the silver lead fluoride AgPb4F10 (space group C2/m, monoclinic) was studied in ML-r2SCAN, where its predicted Eg (direct) equals 0.96 eV.
Within ML-r2SCAN, Mg19C3N7Se2I (space group P63/mmc) is found to have a predicted Eg (direct) of 1.86 eV.
the francium sodium gallium fluoride Fr2NaGa3F12 (space group R-3m, rhombohedral) was studied in ML-HSE06, where its predicted Eg (direct) equals 7.81 eV.
RbNb(PO4)2 (space group C2/m) was studied in ML-r2SCAN, where its predicted Eg (direct) equals 3.24 eV.
Within ML-r2SCAN+rVV10, Sb4O4BrF3 (space group Pc) is found to have a predicted Eg (direct) of 3.42 eV.
Within ML-GW (G₀W₀@r2SCAN), the yttrium rhodium telluride YRhTe (space group F-43m, cubic) is found to have a predicted Eg (direct) of 0.82 eV.
La3NdTi20H24O32 (space group P-1) was studied in ML-r2SCAN+rVV10 (remark: 4f levels left out), where its predicted Eg (direct) equals 0.39 eV.
Within ML-HSE06, the cadmium gallium bismuth sulfide CdGa2Bi2S7 (space group I-4, tetragonal) is found to have a predicted Eg (direct) of 2.78 eV.